Estimates, from a fitted model

# ML-estimated Young's modulus [GPa]; ML-estimated melting point [kelvin]; ML-estimated thermal conductivity [W m⁻¹ K⁻¹]
intermetallic CaMn2: 78 1300 4.9
Y(BO2)3: 201 1500 7.7
OsSi2: 298 1900 20
VIrP0.9Ge0.1: 254 1700 6.5
strontium aluminum gallium germanide (SrAl0.84Ga0.16Ge): 82 1300 11
tin aluminum sulfide (Sn2AlS): 56 850 28
titanium tungsten carbide (Ti0.5W0.5C): 519 3100 36
aluminum bismuth antimonide (Al2BiSb): 68 970 12
intermetallic LaVMo: 71 1300 5.7
Sm2Si2Se7: 53 1300 0.9
NdHfZrTaNbC5: 357 3000 16
NaNd(RuO3)2: 161 1700 2.8
intermetallic Mg12Pb: 50 800 35
intermetallic Zr2.63Ni2Sn0.37: 146 1600 10
titanium vanadium carbide (Ti0.4V0.6C): 482 2900 28
Sc2Ge2Se7: 49.5 1200 1.7